According to ML-r²SCAN+rVV10 with HSE06 band edges, Ti5Si4 (001) [P41212]/SrHfO3 (010) [Pnma] (remark: this method failed a lab check) has a ΦBn of 1.76 eV.
At the ML-r²SCAN+rVV10 with HSE06 band edges level, ScSe (100) [Fm-3m]/BaI2 (100) [Pnma] (remark: this method failed a lab check) shows a ΦBn of 0.47 eV.
According to ML-r²SCAN+rVV10 with HSE06 band edges, VN (100) [Fm-3m]/FeBO3 (0001) [R-3c] (remark: this method failed a lab check) has a ΦBn of 0.95 eV.
According to ML-r²SCAN+rVV10 with HSE06 band edges, P4/mmm MnIr(112) on Pnma Sb2Se3(100) (remark: this method failed a lab check) has a ΦBn of 0.77 eV.
At the ML-r²SCAN+rVV10 with HSE06 band edges level, Zr2Si (211) [I4/mcm]/Ba2MgWO6 (110) [Fm-3m] (remark: this method failed a lab check) shows a ΦBn of 0.23 eV.
At the ML-r²SCAN+rVV10 with HSE06 band edges level, Cu (100) [Fm-3m]/K2UO4 (001) [I4/mmm] (remark: this method failed a lab check) shows a ΦBn of 1.18 eV.
According to ML-r²SCAN+rVV10 with HSE06 band edges, NbP (001) [I41md]/BiCuS2 (001) [Pnma] (remark: this method failed a lab check) has a ΦBn of 0.21 eV.
At the ML-r²SCAN+rVV10 with HSE06 band edges level, TiN (100) [Fm-3m]/BaNiF6 (11-20) [R-3m] (remark: this method failed a lab check) shows a ΦBn of 0.53 eV.
According to ML-r²SCAN+rVV10 with HSE06 band edges, LaRh (010) [Cmcm]/InGaZnO4 (11-20) [R3m] (remark: this method failed a lab check) has a ΦBn of -0.09 eV.
According to ML-r²SCAN+rVV10 with HSE06 band edges, P-6m2 NbN(10-11) on C2/c NdB3O6(10-1) (remark: this method failed a lab check; 4f levels left out) has a ΦBn of 2.62 eV.
According to ML-r²SCAN+rVV10 with HSE06 band edges, Fm-3m Al(111) on R-3c NdAlO3(10-11) (remark: this method failed a lab check; 4f levels left out) has a ΦBn of 1.30 eV.
At the ML-r²SCAN+rVV10 with HSE06 band edges level, VB2 (10-11) [P6/mmm]/BaSiN2 (010) [Cmce] (remark: this method failed a lab check) shows a ΦBn of 3.69 eV.